Estimated by a model fitted to DFT

{"compound": "β-Ga2O3", "space_group": "C2/m", "system": "interstitial Li as a nearest neighbour of a single Hf atom replacing Ga", "method": "ML-estimated HSE06", "binding energy (positive if they attract) (Hf_Ga(+1) + Li_i(+1) → Hf_Ga–Li_i(+2)) [eV]": -0.39}